Estimated by a model fitted to DFT

surrogate r2SCAN+rVV10 run on Ce(001) deposited on Si3N4(10−10) (α-silicon nitride type) (remark: this method failed its lab check) finished: ideal work of separation = 3.2 J/m²
surrogate r2SCAN+rVV10 run on MgPd(110)/WTe2(001) junction finished: ideal work of separation = 0.94 J/m²